Crystal	Symmetry	Case	Theory	Remark	Result
Be in Co at 550 K	-	-	ML-DFT (r2SCAN)	-	free energy of segregation to grain boundaries -0.32 eV
crystalline V3HfN4 on amorphous ZrO2	-	-	ML-DFT (r2SCAN)	a learned potential made the glass; this method failed a lab check	effective work function 3.66 eV
GaW on amorphous HfO2 with 4.5 O/nm² between them	-	-	ML-DFT (r2SCAN)	a learned potential made the glass	unrelaxed work of separation 2.46 J/m²
Ba2Pt(OH)8	P21/c	-	ML-DFT (r2SCAN)	-	electronic permittivity 3.19
film of F-43m TaRuSb(110) on F-43m SiC(110)	-	-	ML-r2SCAN+rVV10 with HSE06 band edges	-	valence offset (film less substrate) 1.07 eV
cesium trifluorozincate	P63/mmc, #194	-	ML-hybrid DFT (HSE06)	-	electronic permittivity 2.35
GaTi–HfSiO4 interface	-	-	ML-DFT (r2SCAN)	a learned potential made the glass	unrelaxed work of separation 1.20 J/m²
CrRuF4	I4/mcm, #140	-	ML-r2SCAN+U	-	shear modulus 33.7 GPa
In5Cr3S12	C2/m, #12	indium vacancy (VIn), at the chemical potential limit most favorable to the defect	ML-r2SCAN with HSE06 band edges	further charges may be stable	formation energy with Fermi level in mid gap 1.58 eV
SnRh3C	Pm-3m, #221	(100) surface plane	ML-DFT (r2SCAN)	-	surface energy 1.19 J/m2
Li5Te4	P21/c, #14	(10-3) surface plane	ML-r2SCAN+rVV10	-	surface energy 0.35 J/m2
Ca2Si4Sb3O2	I4/mmm, #139	-	ML-r2SCAN+rVV10	-	plasma frequency 3.01 eV